Neural-network predictions for possibly hypothetical materials (not calculations):

ScGa6 (P4/nbm), (201) surface
functional: ML-r²SCAN
ΔE_N* (r2SCAN): -0.54 eV

W-Zn-Al compound WZnAl2 (I-4m2, tetragonal), (104) face
functional: an ML model of the study of adsorption in HSE06+D4 (starting from r²SCAN's structures)
ΔE_ads of H (HSE06-D4): -0.90 eV

Ti-Ni-Al compound TiNi6Al5 (Pmmn, orthorhombic), (120) face
functional: an ML model of the study of adsorption in HSE06+D4 (starting from r²SCAN's structures)
ΔE_ads of O (HSE06-D4): -1.84 eV

Zr2InN MAX phase(0001)
functional: an ML model of the study of adsorption in HSE06 (starting from r²SCAN's structures)
E_ads(H) from HSE06: -1.58 eV

Dy6Al4Co18Si2Ni3 (Fmmm), (113) surface
functional: ML-r²SCAN
ΔE_F* (r2SCAN): -2.29 eV

vanadium aluminum hydride V2AlH (P6_3/mmc, hexagonal), (10-10) face
functional: ML-r²SCAN
ΔE_ads(CH3) at the r²SCAN level: 0.24 eV

Ni-Rh-Pt compound NiRhPt2 (P4/mmm, tetragonal), (115) face
functional: ML-r²SCAN
ΔE_ads(CO) at the r²SCAN level: -2.06 eV

Ti-Zr-Co compound Ti2ZrCo (Pnma, orthorhombic), (010) face
functional: an ML model of the study of adsorption in HSE06+D4 (starting from r²SCAN's structures)
ΔE_ads of O (HSE06-D4): -3.56 eV

Sc2TaB6 (P6/mmm), (0001) surface
functional: ML-RPBE
carbon adsorption energy calculated with the RPBE functional: 1.49 eV

IrPdAs (P21/c), (100) surface
functional: an ML model of the study of adsorption in HSE06 (starting from r²SCAN's structures)
E_ads(H) from HSE06: -0.37 eV

Ba-Ag-Zn compound Ba2Ag4Zn3 (Cmce, orthorhombic), (010) face
functional: ML-RPBE
CO adsorption energy (RPBE): -0.49 eV

Sb2SiO5(100) (P2_1, monoclinic)
functional: ML-RPBE
nitrogen adsorption energy calculated with the RPBE functional: 2.50 eV

Bi3Sb2S2(0001) (R-3m, rhombohedral)
functional: ML-RPBE
COOH adsorption energy (RPBE): 0.12 eV

La3Al (P63/mmc), (10-10) surface
functional: ML-RPBE
oxygen adsorption energy calculated with the RPBE functional: -2.93 eV

ordered SnSe0.25S0.75(001) (Pm, monoclinic)
functional: ML-RPBE
sulfur adsorption energy calculated with the RPBE functional: 0.65 eV

Ac-Au-Zn compound Ac2Au3Zn (Fmmm, orthorhombic), (010) face
functional: ML-RPBE
CO adsorption energy (RPBE): -0.71 eV